Estimates, from a fitted model

Columns: ML-estimated volume per atom [Å³ per atom]; ML-estimated formation energy [eV/atom]
Cr3Fe2O12 is 14.00 -1.6
Sr3InFeO6 is 14.09 -2.6
Li3BSe3 is 21.4 -1.0
KGa2PbF9 is 13.66 -2.8
Ba2Na5FeP4O16 is 13.03 -2.7
Ca3In5 is 27.5 -0.49
tetragonal PrZn3BrO4 (space group P4/nmm, no. 129) is 14.93 -2.2
SrTi4Cd3O12 is 11.44 -2.8